A fitted model's guesses for known or invented materials (not simulated directly)

Zr₂Rh₃AgSn₄ (P4̄m2, no. 115)
functional: ML-r²SCAN
G-modulus: 24.0 GPa

crystalline SrMo gate on ZrO₂, with 4.5 interfacial O atoms per nm²
functional: ML-r²SCAN
remark: a learned potential made the glass
rigid work of separation: 3.16 J/m²

Zr₆PtZn (P4/mmm, no. 123)
functional: ML-r²SCAN
enthalpy of formation: -0.33 eV per atom

Ba₁₆CuAs₆RhBr₈ (R3̄m, no. 166)
functional: ML-HSE
predicted E_gap: 0.96 eV

ScF₃·6H₂O (P2/c, no. 13)
functional: ML-r2SCAN+rVV10
bulk modulus B: 28.5 GPa

ZrMo2C3 (P63/mmc)
functional: ML-LDA
predicted E_gap: 0.00 eV

Tl2K(CO3)2 (C2/m)
functional: ML-r²SCAN
ħω_p: 1.56 eV

Al₃SiIr₄Pd₂Au₃ (P2₁, no. 4)
functional: ML-r²SCAN
G-modulus: 66 GPa